Fe3Mo on amorphous SiO2 was studied in ML-r²SCAN (remark: a learned potential made the glass; this method failed a lab check), where its EWF equals 4.2 eV.

a crystalline AuNb/a-Al$_2$O$_3$ gate stack was studied in ML-r²SCAN (remark: a learned potential made the glass; this method failed a lab check), where its EWF equals 4.3 eV.

a crystalline Ni$_3$Ir/a-Al$_2$O$_3$ gate stack was studied in ML-r²SCAN (remark: a learned potential made the glass; this method failed a lab check), where its EWF equals 5.0 eV.

Within ML-r²SCAN, a crystalline NbC/a-SiO$_2$ gate stack (remark: a learned potential made the glass; this method failed a lab check) is found to have an EWF of 4.1 eV.

a MgSi/a-Al$_2$O$_3$ gate stack was studied in ML-r²SCAN (remark: a learned potential made the glass; this method failed a lab check), where its EWF equals 3.4 eV.

Within ML-r²SCAN, a largely disordered PtY/a-ZrO$_2$ gate stack (remark: a learned potential made the glass; this method failed a lab check) is found to have an EWF of 3.5 eV.

a crystalline TaWN$_2$/a-ZrO$_2$ gate stack, with 7 interfacial O atoms per nm² was studied in ML-r²SCAN (remark: a learned potential made the glass; this method failed a lab check), where its EWF equals 4.9 eV.

a crystalline Ti$_3$TaN$_4$/a-HfO$_2$ gate stack, with 7 interfacial O atoms per nm² was studied in ML-r²SCAN (remark: a learned potential made the glass; this method failed a lab check), where its EWF equals 5.4 eV.